Machine-learning estimates, not calculations

At the ML-hybrid DFT (HSE06) level, cadmium at the gallium position neighboring titanium at the gallium position (CdGa–TiGa) in wurtzite GaN (No. 186) shows a binding energy Eb for (Cd(Ga)-Ti(Ga)) (q = +1) from Cd(Ga) (q = 0) + Ti(Ga) (q = +1) (positive means attraction) of 0.25 eV.

At the estimated hybrid DFT (HSE06) level, the chromium interstitial neighboring the manganese interstitial (Cr(i)–Mn(i)) in sphalerite ZnSe shows a binding energy Eb for (Cr(i)-Mn(i)) (q = +2) from Cr(i) (q = +1) + Mn(i) (q = +1) (positive means attraction) of 0.16 eV.

According to ML-estimated hybrid DFT (HSE06), aluminum at the hafnium position neighboring the nickel interstitial (Al(Hf)–Ni(i)) in polar orthorhombic HfO2 (No. 29) (remark: shallow levels aren't counted) has an E(-/3-) - E_VBM of 5.63 eV.

At the estimated hybrid DFT (HSE06) level, an oxygen-site vacancy neighboring an oxygen-site vacancy (VO–VO) in monoclinic ZrO2 (No. 14) (remark: shallow levels aren't counted) shows an E(+/0) - E_VBM of 4.12 eV.

According to surrogate DFT (r2SCAN), vacancy-assisted diffusion of substitutional chlorine on silver sites in fcc Ag has a migration barrier of 0.51 eV.

At the ML-estimated hybrid DFT (HSE06) level, scandium at the aluminum position neighboring an arsenic-site vacancy (ScAl–VAs) in zincblende AlAs (No. 216) shows a binding energy Eb for (Sc(Al)-V(As)) (q = -2) from Sc(Al) (q = 0) + V(As) (q = -1) + e⁻ (positive means attraction) of 0.86 eV.

At the estimated DFT (r2SCAN) level, Se migration by the vacancy mechanism in MgO (Fm-3m) (rock-salt, on O's site, paired with a vacancy of O, charge +2) shows a migration barrier of 2.8 eV.

At the surrogate hybrid DFT (HSE06) level, a single vacancy neighboring the sodium interstitial (V(Si)–Na(i)) in diamond cubic Si (No. 227) shows a binding energy Eb for (V(Si)-Na(i)) (q = -1) from V(Si) (q = -2) + Na(i) (q = +1) (positive means attraction) of 1.32 eV.

At the ML-estimated hybrid DFT (HSE06) level, strontium at the boron position neighboring yttrium at the boron position (SrB–YB) in h-BN (remark: shallow levels aren't counted) shows an E(-/2-) - E_VBM of 5.5 eV.

At the ML-estimated hybrid DFT (HSE06) level, vacancy-assisted diffusion of substitutional molybdenum on zinc sites in wurtzite ZnO (q=-2) shows a migration barrier of 1.56 eV.

At the ML-predicted hybrid DFT (HSE06) level, interstitial oxygen diffusion in zincblende GaAs (q=0) shows a migration barrier of 2.09 eV.

According to estimated hybrid DFT (HSE06), platinum at the carbon position neighboring a silicon-site vacancy (PtC–VSi) in 3C-SiC has a binding energy Eb for neutral pair from neutral constituents (positive means attraction) of 5.43 eV.

At the ML-hybrid DFT (HSE06) level, lithium at the cadmium position neighboring zirconium at the cadmium position (LiCd–ZrCd) in zincblende CdTe shows a binding energy Eb for EF at the VBM (positive means attraction) of 0.58 eV.

According to surrogate hybrid DFT (HSE06), carbon at the selenium position neighboring lanthanum at the tungsten position (CSe–LaW) in 2H-WSe2 (No. 194) has a binding energy Eb for neutral pair from neutral constituents (positive means attraction) of 1.13 eV.

According to estimated hybrid DFT (HSE06), fluorine at the oxygen position neighboring the copper interstitial (F(O)–Cu(i)) in α-Al2O3 has a binding energy Eb for (F(O)-Cu(i)) (q = +4) from F(O) (q = +1) + Cu(i) (q = +3) (positive means attraction) of -1.16 eV.

According to ML-predicted hybrid DFT (HSE06), interstitial F next to interstitial Ga in CuAu-I ordered InGaAs2 (P-4m2) (an ordered alloy) has a binding energy Eb for EF at the CBM (positive means attraction) of 0.73 eV.

According to ML-hybrid DFT (HSE06), iron at the aluminum position neighboring gallium at the aluminum position (FeAl–GaAl) in wurtzite AlN (remark: shallow levels aren't counted) has an E(+/0) - E_VBM of 0.44 eV.

According to estimated hybrid DFT (HSE06), carbon on a lattice site neighboring antimony on a lattice site (CGe–SbGe) in Ge-I (remark: shallow levels aren't counted) has an E(+/0) - E_VBM of 0.64 eV.

At the estimated hybrid DFT (HSE06) level, molybdenum at the aluminum position neighboring the hydrogen interstitial (Mo(Al)–H(i)) in rhombohedral LaAlO3 (remark: shallow levels aren't counted) shows an E(3+/2+) - E_VBM of 2.69 eV.

At the surrogate hybrid DFT (HSE06) level, titanium at the silicon position neighboring the potassium interstitial (Ti(Si)–K(i)) in β-Si3N4 (No. 176) (remark: shallow levels aren't counted) shows an E(0/-) - E_VBM of 4.41 eV.

According to ML-predicted hybrid DFT (HSE06), Cu on In's site next to interstitial K in zinc-blende InP (F-43m) (remark: shallow levels aren't counted) has an E(0/-) - E_VBM of 0.15 eV.

According to surrogate hybrid DFT (HSE06), beryllium at the hafnium position neighboring the hydrogen interstitial (Be(Hf)–H(i)) in ordered Hf0.5Zr0.5O2 (No. 7) (an ordered alloy) (remark: shallow levels aren't counted) has an E(+/-) - E_VBM of 1.1 eV.

At the ML-estimated hybrid DFT (HSE06) level, interstitial antimony diffusion in β-Ga2O3 (q=-1) shows a migration barrier of 0.44 eV.

At the estimated hybrid DFT (HSE06) level, carbon at the oxygen position neighboring interstitial oxygen (C(O)–O(i)) in alpha-quartz GeO2 (No. 152) shows a binding energy Eb for (C(O)-O(i)) (q = +2) from C(O) (q = +2) + O(i) (q = 0) (positive means attraction) of 4.23 eV.